Calculated results with some random noise added

Task: estimate the approximate HSE result for a B substitutional on Ge complexed with a C substitutional on Si in zinc-blende SiGe [#216] (an ordered alloy) (remark: B_Ge–C_Si(-1) can rearrange into a lower defect; C_Si(0) can rearrange into a lower defect).
Answer: complex binding energy (EF = Ev + Eg/2, positive = bound) -0.78 eV

Task: estimate the approximate HSE result for Si on Sc's site next to Si on Sc's site in cubic Sc2O3 [Ia-3].
Answer: complex binding energy (Si(Sc)• + Si(Sc)• + h⁺ -> (Si(Sc)–Si(Sc))•••, positive = bound) 0.44 eV

Task: estimate the approximate HSE result for a Si substitutional on Hf complexed with H in an interstitial position in polar orthorhombic hafnium oxide [#29].
Answer: complex binding energy (neutral pair from neutral constituents, positive = bound) 1.21 eV

Q: What does approximate HSE give for Be on Si's site next to Mg on Si's site in 4H-SiC [P63mc] (remark: Be_Si–Mg_Si(-4) may not be converged)?
A: The complex binding energy (Be(Si)′′ + Mg(Si)′′ -> (Be(Si)–Mg(Si))′′′′, positive = bound) is -1.58 eV.

Q: What does approximate HSE give for an Ag substitutional on Zn complexed with Li in an interstitial position in ZnO (zinc oxide)?
A: The complex binding energy (EF = Ev + Eg/2, positive = bound) is 0.72 eV.

Q: What does approximate HSE give for a vacancy of Si next to interstitial Li in α-quartz SiO2 [P3221] (remark: the host may rearrange around v_Si–Li_i(-1); the host may rearrange around v_Si(-2))?
A: The complex binding energy (V(Si)′′ + Li(i)• -> (V(Si)–Li(i))′, positive = bound) is 3.91 eV.

Task: estimate the approximate HSE result for a La substitutional on Zr complexed with a W substitutional on Hf in HfZrO4 (HZO) [#7] (an ordered alloy).
Answer: complex binding energy (La(Zr)′ + W(Hf)′′ -> (La(Zr)–W(Hf))′′′, positive = bound) 0.19 eV

Task: estimate the approximate HSE result for Ga on Al's site next to Zn on Al's site in wurtzite AlN [P63mc].
Answer: complex binding energy (Ga(Al)× + Zn(Al)• -> (Ga(Al)–Zn(Al))•, positive = bound) -0.52 eV